1. AlC<sub>3</sub>H<sub>2</sub>Se (P-1): ML-r²SCAN estimated electronic band gap 2.3 eV
2. Bi<sub>2</sub>Br<sub>4</sub>S (R-3m), (10-10) facet: ML-r2SCAN+rVV10 ionization energy 6.8 eV
3. Be<sub>15</sub>N<sub>32</sub>NiSi<sub>16</sub> (P1): ML-r²SCAN rigidity modulus 172 GPa
4. Co2ZrS4 (P4322): ML-r²SCAN lattice contribution to the thermal conductivity at room temperature (directional average, single isotope per element, r2SCAN + BTE) 4 W/(m·K)
5. Ga<sub>2</sub>O<sub>6</sub>Sr<sub>3</sub> (P1), O-site N, in the growth environment that most promotes this defect: ML-r2SCAN+rVV10 with HSE06 band edges (remark: further charges may be stable) formation energy (E<sub>F</sub> = E<sub>g</sub>/2) 2.0 eV
6. InGaAs<sub>2</sub>(001)–LuB<sub>2</sub> interface: ML-r²SCAN interface energy per unit area 0.7 J/m2
7. fcc Rh, dilute Ir impurity: ML-r²SCAN enthalpy of solution from the pure element 0.0 eV
8. Mg8B5N10Cl (Imma), Cl vacancy: ML-r2SCAN with HSE06 band edges (remark: further charges may be stable) (0/-1) acceptor level above the valence band 3.9 eV
9. Mn<sub>2</sub>PdS<sub>6</sub> (C2/m): ML-r2SCAN+rVV10 and HSE06 clamped-ion dielectric permittivity ε(∞) 14
10. monolayer GaSe on Zr(0001): ML-r2SCAN+rVV10 with HSE06 band edges (remark: this method failed a lab check) φ<sub>Bn</sub> 1.6 eV
11. Ta3Co2As8Rh (Pm): ML-r²SCAN estimated electronic band gap 0.0 eV
12. Cu2ZnSnS4 (I-42m), Li on Sn's site: ML-r2SCAN with HSE06 band edges (remark: further charges may be stable) (0/-1) acceptor level above the valence band 0.2 eV
13. O<sub>9</sub>Pb<sub>3</sub>Ti<sub>2</sub>Zr (Cm), temperature: 300: ML-r²SCAN lattice contribution to the thermal conductivity at room temperature (directional average, single isotope per element, r2SCAN + BTE) 1.8 W/(m·K)
14. o-O<sub>5</sub>P<sub>2</sub>, O-site Cl, in the growth environment that most promotes this defect: ML-r2SCAN with HSE06 band edges (remark: further charges may be stable) formation energy (E<sub>F</sub> = E<sub>g</sub>/2) 1.4 eV
15. Fe3Co3Sn3S2 (P3m1), neutral S vacancy, S-rich: ML-r²SCAN defect formation energy 2.3 eV
16. C16H10Cl4O6Zn (P-1): ML-r2SCAN+rVV10 electron effective mass 6 m0
17. FeIr<sub>4</sub>Ti<sub>3</sub> (P4/mmm), (001) facet: ML-r²SCAN r²SCAN adsorption energy of CH<sub>3</sub> 0.0 eV
18. Nb<sub>81</sub>B<sub>16</sub>N<sub>3</sub> glass (1.739 g/cc): ML-r2SCAN+rVV10 (remark: a learned potential made the glass) formation energy E<sub>f</sub> 0.0 eV/atom
19. Ag<sub>3</sub>Ba<sub>2</sub>FeIr<sub>2</sub> (Cm): ML-r²SCAN rigidity modulus 23 GPa
20. F<sub>6</sub>MgNa (Pc): ML-r²SCAN (remark: without LO-TO splitting) highest Γ-point phonon frequency 659 1/cm
21. P-3m1 Sb2Te(0001) on R-3m BaGeF6(11-20): ML-r2SCAN+rVV10 with HSE06 band edges (remark: this method failed a lab check) φ<sub>Bn</sub> 2.3 eV
22. 75.4ZnO·19.9GeO<sub>2</sub>·4.7Ga<sub>2</sub>O<sub>3</sub> glass: ML-r2SCAN+rVV10 (remark: a learned potential made the glass) gravimetric density 5.2 g/cc
23. Ta(110) on top of BaSnO<sub>3</sub>(100): ML-r2SCAN+rVV10 (remark: this method failed a lab check) work of separation W<sub>sep</sub> 3.5 J/m2
24. Ba<sub>2</sub>O<sub>6</sub>SbY (Fm-3m), O-site N, in the growth environment that most promotes this defect: ML-r2SCAN with HSE06 band edges (remark: further charges may be stable) formation energy (E<sub>F</sub> = E<sub>g</sub>/2) 2.3 eV
25. 79.3GeO<sub>2</sub>·8.7Sc<sub>2</sub>O<sub>3</sub>·12MgO glass: an ML model of a learned potential specific mass 3.5 g/cc
26. Ag3(SiO3)F (R-3c), Sr on Ag's site: ML-DD-RSH-CAM (remark: further charges may be stable) (+1/0) donor level above the valence band 3.1 eV
27. Sm4MnN5 (C2/m), (101) surface: ML-r²SCAN work function 2.6 eV
28. CdHSbSr (P4/nmm): ML-r2SCAN+rVV10 electron effective mass 0.25 m0
29. O<sub>3</sub>Os<sub>2</sub>Si (P-1): ML-r2SCAN+rVV10 bulk modulus B<sub>0</sub> 178 GPa
30. Ca2Be2Al2O7 (P21/c): ML-r²SCAN clamped-ion dielectric permittivity ε(∞) 2.9
31. Fe(110) deposited on spinel-type ZnGa<sub>2</sub>O<sub>4</sub>(001): ML-r2SCAN+rVV10 with HSE06 band edges φ<sub>Bn</sub> 0.8 eV
32. Be<sub>5</sub>P<sub>8</sub>Zn<sub>7</sub> (P-4m2): ML-r²SCAN lattice contribution to the thermal conductivity at room temperature (directional average, single isotope per element, r2SCAN + BTE) 3 W/(m·K)